Rough figures, taken from calculations and perturbed at random

With approximate HSE06, we obtain for the 1NN complex of the O interstitial with Ta substituting for Zr in monoclinic ZrO2 a fixed-charge binding energy (q = -1) of 0.51 eV. With approximate HSE06, we obtain for a Sc atom occupying a Hf site next to Sn at a Hf site in monoclinic HfO2 a pair binding energy (Sc_Hf(-1) + Sn_Hf(-2) → Sc_Hf–Sn_Hf(-3)) of -0.04 eV. With approximate HSE06, we obtain for a nearest-neighbor pair of In replacing a Ga atom and a B_Ga substitution in wurtzite GaN (P63mc) a neutral-state association energy of 0.35 eV. With approximate HSE06, we obtain for the first-neighbour pair formed by an interstitial H atom and substitutional Y on the Hf site in hafnon, HfSiO4 a defect-pair binding energy for Y_Hf(0) + H_i(+1) → Y_Hf–H_i(+1) of -0.18 eV. With approximate HSE06, we obtain for the V_In-H_i pair in cubic In2O3 a fixed-charge binding energy (q = -2) of 1.97 eV. With approximate HSE06, we obtain for a single P atom replacing Si next to the V_C defect in 4H-SiC a binding energy of the pair in charge state -1 of 1.64 eV. Calculations on the Li_Be-V_Be complex in wurtzite BeO with approximate HSE06 (remark: Li_Be–v_Be can rearrange into a lower defect) yield an energy gain upon Li_Be(-1) + v_Be(-1) → Li_Be–v_Be(-2) of -0.15 eV. With approximate HSE06, we obtain for C in place of one O atom next to S at an O site in α-quartz SiO2 (remark: C_O–S_O(+3) may not be converged) a binding energy (positive if they attract) (C_O(+2) + S_O(+1) → C_O–S_O(+3)) of 1.21 eV. Calculations on the nearest-neighbour configuration of Ta substituting for Hf and substitutional C on the O site in HfZrO4 (Pc) (an ordered alloy) with approximate HSE06 yield an energy released by the reaction C_O(-2) + Ta_Hf(+1) → C_O–Ta_Hf(-1) of 1.49 eV. Calculations on a complex of Mg on the C site and Si on the C site in diamond with approximate HSE06 yield a binding energy of the complex formed via Mg_C(+1) + Si_C(0) → Mg_C–Si_C(+1) of 1.35 eV. Calculations on substitutional Zn on the Ga site and the Zn_Ga substitutional defect on neighbouring sites in InGaZnO4 (P2/m) (an ordered alloy) with approximate HSE06 yield a fixed-charge binding energy (q = +1) of -0.18 eV. With approximate HSE06, we obtain for the Ga_Zn-Li_Zn complex in wurtzite ZnO (remark: a level of Li_Zn(0) may be missing; Li_Zn probably holds its hole too weakly here) a binding energy, neutral complex from neutral partners of 2.91 eV. With approximate HSE06, we obtain for Cl on O's site next to N on O's site in β-Ga2O3 a binding energy, neutral complex from neutral partners of 2.57 eV. Calculations on the first-neighbour pair formed by the Li-on-Al substitution and a single N vacancy in wurtzite AlN with approximate HSE06 yield an energy lowering upon pairing, Li_Al(0) + v_N(+1) → Li_Al–v_N(+1) of 3.06 eV. With approximate HSE06, we obtain for the 1NN complex of an empty N lattice site with Al on the Si sublattice in β-Si3N4 an equilibrium binding energy at the conduction band's bottom of -1.41 eV. With approximate HSE06, we obtain for a complex of Cl at a site normally held by S and an extra H atom between lattice sites at nearest-neighbour separation in bulk 2H-MoS2 a defect-pair binding energy for Cl_S(+1) + H_i(+1) → Cl_S–H_i(+2) of -0.13 eV. With approximate HSE06, we obtain for Ga on Si's site next to Sb on Si's site in zinc-blende SiGe (F-43m) (an ordered alloy) a binding energy (positive if they attract) (Ga_Si(-1) + Sb_Si(+1) → Ga_Si–Sb_Si(0)) of 0.15 eV. With approximate HSE06, we obtain for the P_In-P_In complex in zinc-blende InP a binding energy at E_F = mid-gap of 0.13 eV. Calculations on the nearest-neighbour configuration of one N atom in place of a host B atom and Al on the B sublattice in bulk hexagonal BN with approximate HSE06 (remark: some electrons of Al_B–N_B(-2) may be the host's own; the host may rearrange around Al_B–N_B(-2); some electrons of Al_B(-2) may be the host's own) yield a defect-pair binding energy for Al_B(-2) + N_B(0) → Al_B–N_B(-2) of 0.74 eV. Calculations on a nearest-neighbor pair of carbon in place of one silicon atom and bismuth on the silicon site in Si-I with approximate HSE06 yield a binding energy (positive if they attract) (between neutral defects) of 0.39 eV. Calculations on the Te_P-V_P complex in zinc-blende GaP (F-43m) with approximate HSE06 (remark: Te_P–v_P can rearrange into a lower defect; v_P can rearrange into a lower defect) yield a binding energy (Fermi level at mid-gap) of 0.72 eV. Calculations on the first-neighbour pair formed by the Cu vacancy and a single N atom replacing O in Cu2O (Pn-3m) with approximate HSE06 (remark: the host may rearrange around v_Cu(0)) yield a charge-conserving binding energy for N_O(0) + v_Cu(0) → N_O–v_Cu(0) of 0.29 eV. With approximate HSE06, we obtain for an empty Ge lattice site immediately neighbouring S on the Ge sublattice in diamond-cubic Ge (Fd-3m) a binding energy of the 0 complex of 2.56 eV. With approximate HSE06, we obtain for Ca on Al's site next to N on O's site in α-Al2O3 (R-3c) a binding energy with pair and constituents neutral of 0.95 eV. With approximate HSE06, we obtain for the first-neighbour pair formed by one N atom in place of a host O atom and substitutional Hf on the Ge site in quartz-type GeO2 an energy released by the reaction Hf_Ge(0) + N_O(-1) → Hf_Ge–N_O(-1) of -0.18 eV.